CuZnGaSe<sub>3</sub> [Cm] / ML-r²SCAN+rVV10 / bulk modulus: 71 GPa
CaZr<sub>4</sub>Se<sub>8</sub> [R-3m] / ML-r²SCAN+rVV10 / bulk modulus: 41.9 GPa
CuGeSiBiAs<sub>4</sub> [I-4] / ML-r²SCAN / bulk modulus: 64 GPa
BiSr4Fe5O15 [P4/mmm] / ML-r²SCAN+U / bulk modulus: 166 GPa
GdLuScH<sub>3</sub>O<sub>3</sub> [Imm2] / ML-r²SCAN / bulk modulus: 134 GPa
Sc2GaSiNi2Ru2 [P-4m2] / ML-r²SCAN / bulk modulus: 176 GPa
YBe2Cu9 [P63/mmc] / ML-r²SCAN / bulk modulus: 135 GPa
ScZr<sub>6</sub>NbN<sub>8</sub> [Cmmm] / ML-r²SCAN / bulk modulus: 264 GPa
Te<sub>2</sub>SnBi [P-6m2] / ML-r²SCAN / bulk modulus: 43.7 GPa
CuSn<sub>12</sub>Bi<sub>16</sub>Ge<sub>3</sub> [P1] / ML-r²SCAN / bulk modulus: 33.9 GPa
CrPt<sub>6</sub>Al [Cmmm] / ML-r²SCAN / bulk modulus: 239 GPa
MnH2CoPO6 [C2/m] / ML-r²SCAN+U / bulk modulus: 102 GPa